Surrogate-model predictions

Within surrogate r2SCAN+rVV10, the V5Si3 (101) [I4/mcm]/SrCaSn (100) [Pnma] interface (remark: this method failed a lab check: work of separation) is found to have an interface separation energy of 1.79 J m-2.
the Cu3Au (100) [Pm-3m]/ZrGe (110) [Pnma] interface was studied in surrogate r2SCAN+rVV10, where its interface separation energy equals 2.86 J m-2.
Cmmm Nb5B6(010) on P6422 TaSi2(10-10) was studied in surrogate r2SCAN+rVV10, where its interface separation energy equals 4.41 J m-2.
La(111) on CaMoO4(001) (scheelite structure) was studied in surrogate r2SCAN+rVV10 (remark: this method failed a lab check: a work of adhesion's change between two substrates), where its work of interfacial separation per unit area equals 1.86 J m-2.
the Sr4As2O (001) [I4/mmm]/WSe2 (0001) [P63/mmc] interface was studied in surrogate r2SCAN+rVV10, where its interface separation energy equals 0.48 J m-2.
the Ni3Sn4 (20-1) [C2/m]/Rb2PtS2 (011) [Immm] interface was studied in surrogate r2SCAN+rVV10 (remark: this method failed a lab check: work of separation), where its interface separation energy equals 0.55 J m-2.
the ZrW2 (111) [Fd-3m]/SrCaSn (100) [Pnma] interface was studied in surrogate r2SCAN+rVV10 (remark: this method failed a lab check: work of separation), where its interface separation energy equals 2.15 J m-2.
Within surrogate r2SCAN+rVV10, the LuIr2 (111) [Fd-3m]/LaAlO3 (0001) [R-3c] interface (remark: this method failed a lab check: work of separation) is found to have an interface separation energy of 1.9 J m-2.
the ZnS (100) [F-43m]/BaSe3 (001) [P-421m] interface was studied in surrogate r2SCAN+rVV10, where its interface separation energy equals 1.16 J m-2.
the Fe4N (100) [Pm-3m]/RuS2 (100) [Pa-3] interface was studied in surrogate r2SCAN+rVV10 (remark: this method failed a lab check: work of separation), where its interface separation energy equals 3.34 J m-2.
Within surrogate r2SCAN+rVV10, P-3m1 TiTe2(0001) on R-3 MgTiO3(0001) (remark: this method failed a lab check: work of separation) is found to have an interface separation energy of 0.37 J m-2.
Within surrogate r2SCAN+rVV10, the NiO (100) [Fm-3m]/NaBr (100) [Fm-3m] interface is found to have an interface separation energy of 0.44 J m-2.